BiSc3O6 (Cmc21)
functional: ML-r2SCAN meta-GGA
hole mass (along c): 1.6 m_e